Approximate values from a learned model for real and hypothetical materials.

We ran ML-r2SCAN on the Pd(Ta) alloy at 550 K and found that its ΔG_seg at grain boundaries is -0.1 eV.
We ran ML-r2SCAN on a neutral Te vacancy in Ra2SiTe4 (P21/m) (Te-rich) and found that its formation enthalpy is 1.7 eV.
When a-AlTaZrOx (Al:Ta:Zr = 86:9:5) is calculated with ML-r2SCAN (remark: a learned potential made the glass), the static dielectric constant is 10.
We ran ML-r²SCAN+rVV10 with HSE06 band edges on aluminum on the zinc site in ordered ZnTe0.5Se0.5 (Cm) (Δμ at the growth limit of lowest defect ΔH_f) (remark: further charges may be stable) and found that its midgap formation energy is 0.2 eV.
We ran ML-r2SCAN on intermetallic InSn2Pd9 (Pnnm) and found that its formation energy from the elements is -0.5 eV per atom.
When C13Bi24 (P-3) is calculated with ML-r2SCAN, the estimated energy band gap is 0.0 eV.
We ran ML-r²SCAN+rVV10 with HSE06 band edges on Nb (110)/phosphorene monolayer (remark: this method failed a lab check) and found that its electron Schottky barrier is 0.6 eV.
We ran ML-r2SCAN on the (100) surface of lead aluminum tantalum oxide (Pb2AlTaO6) (Fm-3m) and found that its E_surf is 1.0 J/m2.
We ran ML-r²SCAN+rVV10 on the (24-1) surface of BaBeTe2 (C2/c) and found that its E_surf is 0.4 J/m2.
We ran ML-HSEsol on Rb2Sn4TeI8 (I4/m) and found that its estimated energy band gap is 2.1 eV.
When P63/mmc Ho(10-10) on C2/m In2Ge2O7(010), fit 2 is calculated with ML-r²SCAN+rVV10 with HSE06 band edges (remark: this method failed a lab check; 4f levels left out), the electron Schottky barrier is -0.2 eV.
We ran ML-r2SCAN on AuMg on top of a-HfO2 (remark: a learned potential made the glass; this method failed a lab check) and found that its effective workfunction Φ_eff is 3.5 eV.
We ran ML-HSE06 on strontium cobalt oxide (Sr8Co8O23) (I4/mmm) and found that its estimated energy band gap is 0.0 eV.
We ran ML-HSE06 + spin-orbit coupling on a Ge/Si0.875Ge0.03125Sn0.09375 heterostructure, coherently strained to (001)-oriented Si0.375Ge0.625 (remark: this method failed a lab check) and found that its conduction band offset E_c(Si0.875Ge0.03125Sn0.09375) − E_c(Ge) is -0.5 eV.
We ran ML-r2SCAN on Ge and Ti on each other's sites in Ti3GeO2 (P63/mmc) (charge: 0) and found that its antisite pair formation energy (nearby sites) is 3.6 eV.
We ran ML-r2SCAN on a-Ge-Al-O-N (cation ratio Ge:Al = 66:34, N/(N+O) = 0.4) (remark: a learned potential made the glass) and found that its ΔE_f is -1.8 eV per atom.
When O migration by the vacancy mechanism in GdBiV2O8 (I-4m2) (charge: -2, path: the easiest) is calculated with ML-r²SCAN+U on a learned potential's paths, the migration barrier E_m is 0.7 eV.
We ran ML-r²SCAN on a learned potential's paths on vacancy-mediated copper self-diffusion in intermetallic Cu2Zr (Pn-3m) (ion charge: 1, path: the easiest) and found that its migration barrier E_m is 0.5 eV.
When LaScO3/SrHf0.5Sn0.5O3 on K0.5Na0.5TaO3(001) is calculated with an ML model of a dielectric-dependent hybrid + spin-orbit coupling (remark: this method failed a lab check), the conduction band offset E_c(SrHf0.5Sn0.5O3) − E_c(LaScO3) is 0.0 eV.
When monolayer WS2 on VN(100) is calculated with ML-r²SCAN+rVV10, the W_ad (unrelaxed) is 0.6 J/m2.
We ran ML-r²SCAN+rVV10 on a-Si-Ti-O-N (cation ratio Si:Ti = 70:30, N/(N+O) = 0.4) (remark: a learned potential made the glass) and found that its modulus of elasticity is 132 GPa.
When amorphous As37Sb25Ga8Te18Si12 is calculated with an ML model of a learned potential, the mass density is 5.2 g/cm³.
When CaF2 (110) [Fm-3m]/Cu2CdSnTe4 (101) [I-42m] is calculated with ML-r²SCAN+rVV10 with HSE06 band edges, the valence band offset E_v(CaF2) − E_v(Cu2CdSnTe4) is -5.0 eV.
When amorphous In62Sn24Hf8Zn6 oxide is calculated with ML-r2SCAN (remark: a learned potential made the glass), the static dielectric constant is 16.